A fitted model's guesses for materials that may not exist (not calculations)

Formula, Symmetry, System, Functional, Result
ZrNbZn17, I4_1/amd, -, ML-r2SCAN, plasma energy 3.2 eV
La4Pt3Mg, Pmm2, (001) facet, ML-RPBE, RPBE ΔE_ads(*H) -0.4 eV
Zr2TiZn3SeO8, P2_1, temperature: 300, ML-r2SCAN, mean κ_lat at 300 K with no phonon–isotope scattering (r2SCAN phonon BTE) 4 W m-1 K-1
NiPdSe2, P-1, (-111) facet, an ML model of the study of adsorption in HSE06 (starting from r²SCAN's structures), HSE06-calculated oxygen adsorption energy ΔE_O 2.1 eV